Crystal; Symmetry; Case; Method; Remark; Result
Pd16BY7; P1, #1; -; ML-DFT-r2SCAN; -; compression modulus 125 GPa
CoAlTeO6; P-31c, #163; -; ML-DFT-r2SCAN; -; estimated bandgap 1.2 eV
CaGa2Al6; P4/mmm, #123; (001) face; ML-DFT-r2SCAN; -; work function φ 3.2 eV
SiAs2; Pbam; Se on As's site, in the growth that favours it most; ML-r²SCAN+rVV10 with HSE06 band edges; further charges may be stable; defect formation energy with E_F halfway between the VBM and CBM 0.9 eV
K8Zn4I7BrF8; P21/c; -; ML-DFT-r2SCAN; -; CBM effective mass 0.4 m0
Rb4Re2O9; P21, #4; (10-2) face; ML-DFT-r2SCAN; -; γ_surf 0.2 J/m^2
Ti3V on amorphous ZrO2 with 7 O/nm² between them; -; -; ML-DFT-r2SCAN; "a learned potential made the glass; this method failed a lab check"; effective work function 3.7 eV
Cr(110) on Ti-ended PbTiO3(100) (tetragonal perovskite structure); -; -; ML-r²SCAN+rVV10; this method failed a lab check; work of separation W_sep 2.1 J/m^2
ordered Cd0.75Zn0.25Se; P-43m, #215; N_Se, in the growth environment that most promotes this defect; ML-r²SCAN+rVV10 with HSE06 band edges; further charges may be stable; defect formation energy with E_F halfway between the VBM and CBM 2.8 eV
YRhGeSc2; I-4m2, #119; -; ML-DFT-r2SCAN; -; Drude plasma energy ħΩ_p 3.1 eV
CaPt(PO4)2; P-3, #147; Ca/P site exchange, charge: 0; ML-DFT-r2SCAN; -; formation energy of a close antisite pair 6.6 eV
ScTaO4; P21, #4; (100) face; ML-DFT-r2SCAN; -; VBM depth below vacuum 7.5 eV
TaRh3–AlGaSb2 (110) interface; -; -; ML-DFT-r2SCAN; -; interfacial energy σ 0.4 J/m^2
YMg2In; F-43m; -; ML-DFT-r2SCAN; -; ρ(300 K) 18 μΩ cm
Ni3Se4O10Cl2; C2/m, #12; (010) face, from the bulk band edges; ML-r²SCAN+U; -; VBM depth below vacuum 7.0 eV
Tc3Hg2Sb4As2P; P21; -; ML-DFT-r2SCAN; -; orientation-averaged linear expansion coefficient α(300 K) 9 ×10⁻⁶ K⁻¹